Estimated by a model fitted to DFT

* monoclinic HfO<sub>2</sub>, Ta atom occupying a Hf lattice site next to vanadium in an interstitial position: ML-DFT-HSE06 complex binding energy (neutral pair from neutral constituents, > 0 is attractive) 0.65 eV
* crystalline InGaZnO4, with Ga and Zn ordered in rows, nearest-neighbor pair of Na on the Ga site and a Li_Zn substitution: surrogate HSE06 binding energy of the neutral pair 0.75 eV
* cubic GaAs, Ta on the Ga sublattice paired with an extra F atom between lattice sites at nearest-neighbour distance: estimated HSE06 binding energy (Fermi level at mid-gap) 0.84 eV
* β-Ga2O3, Si on O's site next to Zr on Ga's site: ML-predicted HSE06 pair binding energy (Si_O(+2) + Zr_Ga(+1) → Si_O–Zr_Ga(+3)) -0.84 eV
* silicon, Co_i defect as a nearest neighbour of Pd on the Si sublattice: ML-predicted HSE06 binding energy (positive if they attract) (between neutral defects) 1.2 eV
* zinc-blende ZnSe, Be on Zn's site next to Sn on Zn's site: estimated HSE06 complex binding energy, Be_Zn(0) + Sn_Zn(0) → Be_Zn–Sn_Zn(0) 0.25 eV
* β-Si$_{3}$N$_{4}$ [P6$_{3}$/m], vanadium at an interstitial site complexed with a lithium substitutional on silicon: ML-DFT-HSE06 complex binding energy (neutral defects, > 0 is attractive) 7.35 eV
* 4H-SiC [P63mc], single Y atom replacing Si directly beside substitutional Al on the Si site: surrogate HSE06 binding energy at E_F = the conduction band's bottom -0.44 eV
* bixbyite In2O3, Ti on the In sublattice with the Ti-on-In substitution as its nearest neighbour: ML-predicted HSE06 binding energy for Ti_In(+1) + Ti_In(+1) → Ti_In–Ti_In(+2) -0.25 eV
* alpha-Al2O3 [R-3c], Li_Al-V_O complex: estimated HSE06 binding energy (positive if they attract) (Li_Al(-2) + v_O(0) → Li_Al–v_O(-2)) 0.24 eV
* wurtzite GaN, single W atom replacing Ga as a nearest neighbour of an interstitial Be atom: ML-predicted HSE06 binding energy for W_Ga(0) + Be_i(+2) + 2 e⁻ → W_Ga–Be_i(0) 1.16 eV
* rock-salt MgO, Be-on-Mg substitution and the B-on-Mg substitution on neighbouring sites: ML-HSE06 binding energy (positive if they attract) (B_Mg(+1) + Be_Mg(+1) → B_Mg–Be_Mg(+2)) 0.69 eV